Estimated by a model fitted to DFT

Q: What does ML-r2SCAN+rVV10 give for a Ta4N5(100)/SrMg2Sb2(0001) junction (remark: this method failed a lab check: work of separation)?
A: The work of separation W_sep is 1.34 J m⁻².

Q: What does ML-r2SCAN+rVV10 give for Cmcm Sr2Ta2O7(010) on P213 OsSi(110)?
A: The work of separation W_sep is 0.92 J m⁻².

Q: What does ML-r2SCAN+rVV10 give for a Ni2In3(01-11)/Cu(110) junction?
A: The work of separation W_sep is 2.4 J m⁻².

Task: estimate the ML-r2SCAN+rVV10 result for a bcc W(100)/TbPO4(110) junction (remark: this method failed a lab check: work of separation).
Answer: work of separation W_sep 1.76 J m⁻²

Q: What does ML-r2SCAN+rVV10 give for an InSe(0001) [P-6m2]/TlBr(110) junction?
A: The work of separation W_sep is 0.26 J m⁻².

Q: What does ML-r2SCAN+rVV10 give for a WC(11-20)/SrCl2(110) junction (remark: this method failed a lab check: work of separation)?
A: The work of separation W_sep is 1.08 J m⁻².

Q: What does ML-r2SCAN+rVV10 give for Cmcm NaAlF4(010) on C2/c LiTa3O8(110)?
A: The work of separation W_sep is 0.22 J m⁻².

Q: What does ML-r2SCAN+rVV10 give for I4/mcm AgAuF4(100) on Pa-3 RuS2(100)?
A: The work of separation W_sep is 0.99 J m⁻².

Q: What does ML-r2SCAN+rVV10 give for a Ti5Se4(110)/TmAu(100) junction?
A: The work of separation W_sep is 1.87 J m⁻².

Q: What does ML-r2SCAN+rVV10 give for a B(01-12)/AlF3(01-12) junction?
A: The work of separation W_sep is 1.87 J m⁻².

Task: estimate the ML-r2SCAN+rVV10 result for a Zr5Si3(10-10)/BaMgF4(010) junction (remark: this method failed a lab check: work of separation).
Answer: work of separation W_sep 0.98 J m⁻²

Q: What does ML-r2SCAN+rVV10 give for a Ba3SnO(100)/CuSbS2(001) junction (remark: this method failed a lab check: work of separation)?
A: The work of separation W_sep is 1.75 J m⁻².

Q: What does ML-r2SCAN+rVV10 give for a Ni3S2(10-11)/NiSb(0001) junction?
A: The work of separation W_sep is 2.39 J m⁻².

Task: estimate the ML-r2SCAN+rVV10 result for a RbAu(110)/AgInS2(110) junction.
Answer: work of separation W_sep 0.86 J m⁻²

Q: What does ML-r2SCAN+rVV10 give for a Na(110)/RuSb2(110) junction (remark: this method failed a lab check: work of separation)?
A: The work of separation W_sep is 1.12 J m⁻².

Task: estimate the ML-r2SCAN+rVV10 result for a TiSi(110)/BeSe(110) junction (remark: this method failed a lab check: work of separation).
Answer: work of separation W_sep 1.04 J m⁻²

Task: estimate the ML-r2SCAN+rVV10 result for a Re(0001)/MgPSe3(0001) junction (remark: this method failed a lab check: work of separation).
Answer: work of separation W_sep 1.94 J m⁻²

Q: What does ML-r2SCAN+rVV10 give for a ZrRh3(100)/Pt2Si(112) junction?
A: The work of separation W_sep is 4.06 J m⁻².

Q: What does ML-r2SCAN+rVV10 give for an AgScSe2(10-10)/CaF2(111) junction?
A: The work of separation W_sep is 0.7 J m⁻².

Task: estimate the ML-r2SCAN+rVV10 result for a Rh(110)/ScNiSb(110) junction (remark: this method failed a lab check: work of separation).
Answer: work of separation W_sep 3.44 J m⁻²

Task: estimate the ML-r2SCAN+rVV10 result for P6/mmm FeSn(20-21) on I4/mmm Sr4P2O(110) (remark: this method failed a lab check: work of separation).
Answer: work of separation W_sep 0.85 J m⁻²

Task: estimate the ML-r2SCAN+rVV10 result for a NiB(010)/Ir2Si(001) junction.
Answer: work of separation W_sep 3.19 J m⁻²

Task: estimate the ML-r2SCAN+rVV10 result for P63/mmc Ta2AlC(0001) on P63mc BeO(0001)A (remark: this method failed a lab check: work of separation).
Answer: work of separation W_sep 3.12 J m⁻²

Task: estimate the ML-r2SCAN+rVV10 result for a rhombohedral InSe(0001)/BaSe3(101) junction.
Answer: work of separation W_sep 0.28 J m⁻²